{"compound": "Mo3Mn3Si2", "space_group": "R32", "method": "ML-DFT (r2SCAN)", "A^U": 0.137}
{"compound": "PdCuZn2", "space_group": "P4/mmm", "method": "ML-DFT (r2SCAN)", "A^U": 5.2}
{"compound": "Sc2TaS6", "space_group": "F-43m", "method": "ML-r2SCAN+rVV10", "A^U": 2.24}
{"compound": "La2Cu4InGe3", "space_group": "P-31m", "method": "ML-DFT (r2SCAN)", "A^U": 0.39}
{"compound": "SrGa2Te4", "space_group": "I-42d", "method": "ML-r2SCAN+rVV10", "A^U": 0.67}
{"compound": "ReAuZn2", "space_group": "P4/mmm", "method": "ML-DFT (r2SCAN)", "A^U": 1.32}
{"compound": "Y2MoMnSi2C", "space_group": "Cm", "method": "ML-DFT (r2SCAN)", "A^U": 0.62}
{"compound": "GdAuO3", "space_group": "Pnma", "method": "ML-DFT (r2SCAN)", "A^U": 1.36}
{"compound": "Tb3Dy2Ni5C10", "space_group": "P42/mmc", "method": "ML-DFT (r2SCAN)", "A^U": 0.37}
{"compound": "RaSr12Bi7Pt4", "space_group": "P21/m", "method": "ML-r2SCAN+rVV10", "A^U": 0.35}
{"compound": "KLi6SeO6", "space_group": "P212121", "method": "ML-DFT (r2SCAN)", "A^U": 0.144}
{"compound": "Sr2CuRh3", "space_group": "R-3m", "method": "ML-DFT (r2SCAN)", "A^U": 0.32}
{"compound": "LiTbSi", "space_group": "P-62m", "method": "ML-DFT (r2SCAN)", "A^U": 0.215}
{"compound": "SrPtF6", "space_group": "R-3", "method": "ML-r2SCAN+U", "A^U": 12.1}
{"compound": "RhPt2", "space_group": "Cmcm", "method": "ML-DFT (r2SCAN)", "A^U": 0.34}
{"compound": "La2BeGe2", "space_group": "P4/mbm", "method": "ML-DFT (r2SCAN)", "A^U": 0.81}